Crystal & Functional & Remark & Conduction band discontinuity ΔEc (positive if higher in the insulator) [eV] \\
\hline
Ga0.5Hf0.5O1.5N0.17/InAs interface & ML-r2SCAN with hybrid band edges & a learned potential made the glass; this method failed a lab check & 2.57 \\
amorphous Zr0.9Y0.1O1.95 on GaP & ML-r2SCAN with hybrid band edges & a learned potential made the glass; this method failed a lab check & 0.97 \\
amorphous Zr0.9Hf0.1O1.22N0.52 on GaN & ML-r2SCAN with hybrid band edges & a learned potential made the glass; this method failed a lab check & 0.63 \\
AlPO4/SiGe interface & ML-r2SCAN with hybrid band edges, after melting in r2SCAN & this method failed a lab check & 3.57 \\